Compound & Space group & Case & Theory & Remark & Result \\
\hline
TlYSe2 & R-3m & Zr on Y's site & ML-r²SCAN+rVV10 with HSE06 band edges & further charges may be stable & (+1/0) donor level above the valence band 0.9 eV \\
Mg3WN4 & Pmn21 & - & ML-r2SCAN meta-GGA & - & formation energy -1.1 eV per atom \\
amorphous Si22.2Y14.8Sc1.9O44.6N16.5 & - & - & ML-HSE06 hybrid DFT & a learned potential made the glass & predicted E_gap (incl. tail states) 4.5 eV \\
MgAg2Ta4O12 & P4/nbm & Ag and Mg on each other's sites, charge: 0 & ML-r2SCAN meta-GGA & - & E_f (close antisite pair) 0.9 eV \\